Machine-learning estimates, not calculations

According to surrogate r2SCAN+rVV10, TiSi (110) [Pnma] grown on TaON (100) [P21/c] (remark: this method failed a lab check: work of separation) has a W_sep of 1.6 J m-2.

At the surrogate r2SCAN+rVV10 level, TaO2 (110) [P42/mnm] grown on K (110) [Im-3m] shows a W_sep of 0.9 J m-2.

At the surrogate r2SCAN+rVV10 level, Cr3C2 (001) [Pnma] grown on Pa (110) [I4/mmm] shows a W_sep of 4.5 J m-2.

At the surrogate r2SCAN+rVV10 level, TaAs2 (10-1) [C2/m] grown on CoPt (101) [P4/mmm] shows a W_sep of 2.4 J m-2.

According to surrogate r2SCAN+rVV10, MoS2 (0001) [R3m] grown on Ca2PI (10-14) [R-3m] has a W_sep of 0.4 J m-2.

At the surrogate r2SCAN+rVV10 level, Sb (0001) [R-3m] grown on YbHg (111) [Pm-3m] shows a W_sep of 1.3 J m-2.

According to surrogate r2SCAN+rVV10, WC (10-10) [P-6m2] grown on ZrCoBi (100) [F-43m] (remark: this method failed a lab check: work of separation) has a W_sep of 3.5 J m-2.

At the surrogate r2SCAN+rVV10 level, CaAg (111) [Cmcm] grown on KAuO2 (001) [Pmmm] (remark: this method failed a lab check: work of separation) shows a W_sep of 0.2 J m-2.